amorphous SiO2/HfO2 stack with an oxide layer whose cations are 50% beryllium and 50% yttrium
functional: ML-DFT-r2SCAN
remark: a learned potential made the glass; this method failed a lab check; the HfO2 is largely crystalline
threshold shift: -0.192 V